ML-HSE06 predicts that Ag<sub>7</sub>Cd<sub>4</sub>MnSi<sub>4</sub>S<sub>16</sub> [P1] has a predicted E<sub>gap</sub> of 0.09 eV.

ML-HSE06 gives Ba3NiRuIrSe9 [P-3m1] a predicted E<sub>gap</sub> of 0.00 eV.

ML-HSE06 with spin-orbit coupling predicts that GeS<sub>3</sub> [P2<sub>1</sub>/c] has a predicted E<sub>gap</sub> of 3.00 eV.

ML-HSE06 predicts that RaCo<sub>2</sub>(PO<sub>4</sub>)<sub>2</sub>·H<sub>2</sub>O [C2] has a predicted E<sub>gap</sub> of 4.80 eV.

ML-HSE06 predicts that Sr3Ni5Mn7FeO24 [Cm] has a predicted E<sub>gap</sub> of 2.44 eV.

ML-HSE06 predicts that NaCuTaCl<sub>5</sub> [P-3] has a predicted E<sub>gap</sub> of 1.89 eV.

ML-HSE06 predicts that Sr<sub>3</sub>La<sub>3</sub>Ge<sub>4</sub>As<sub>3</sub>Pd<sub>5</sub> [P4mm] has a predicted E<sub>gap</sub> of 0.00 eV.

ML-HSE06 predicts that KNi(CO<sub>3</sub>)<sub>2</sub> [R-3] has a predicted E<sub>gap</sub> of 0.07 eV.

ML-HSE06 gives Cu<sub>3</sub>In<sub>3</sub>Ga<sub>2</sub>Te<sub>2</sub>S<sub>6</sub> [Cm] a predicted E<sub>gap</sub> of 1.25 eV.

ML-GW (G0W0@r²SCAN) predicts that ZnAlSbTe [Pmc2<sub>1</sub>] has a predicted E<sub>gap</sub> of 2.23 eV.

ML-HSE06 gives SrGa2SnO6 [R-3] a predicted E<sub>gap</sub> of 4.82 eV.

ML-HSE06 gives FeNbTe [F-43m] a predicted E<sub>gap</sub> of 0.00 eV.

ML-HSE06 predicts that Ce8Co7Si32N [I4/mmm] has a predicted E<sub>gap</sub> of 0.00 eV.

ML-HSE06 gives Al<sub>4</sub>GeSiTe<sub>2</sub> [Cm] a predicted E<sub>gap</sub> of 1.20 eV.

ML-DD-RSH-CAM with spin-orbit coupling predicts that Hg2Zn3S5 [C2] has a predicted E<sub>gap</sub> of 2.33 eV.

ML-HSE06 gives Ce<sub>2</sub>H<sub>2</sub>ICl<sub>3</sub> [P3m1] a predicted E<sub>gap</sub> of 3.87 eV.

ML-HSE06 predicts that CuMnGeTeAs4 [I-4] has a predicted E<sub>gap</sub> of 0.00 eV.

ML-HSE06 gives Tl2BaI4 [Im-3m] a predicted E<sub>gap</sub> of 3.49 eV.

ML-HSE06 gives Cu<sub>6</sub>Ba<sub>3</sub>SnGe<sub>2</sub>O<sub>12</sub> [I-42m] a predicted E<sub>gap</sub> of 2.20 eV.

ML-DD-RSH-CAM with spin-orbit coupling gives Nd3Bi5O8I8 [P63/m] (remark: 4f levels left out) a predicted E<sub>gap</sub> of 2.77 eV.

ML-HSE06 gives Zn11Se10 [P-4m2] a predicted E<sub>gap</sub> of 2.00 eV.

ML-HSE06 gives Mn<sub>2</sub>PtO<sub>6</sub> [P2<sub>1</sub>2<sub>1</sub>2] a predicted E<sub>gap</sub> of 1.73 eV.

ML-HSE06 gives RbCr<sub>3</sub>Ni<sub>2</sub>Ag<sub>2</sub>F<sub>13</sub> [I-4m2] a predicted E<sub>gap</sub> of 3.45 eV.

ML-HSE06 gives Cs4In3AlSn2P8 [P222] a predicted E<sub>gap</sub> of 1.66 eV.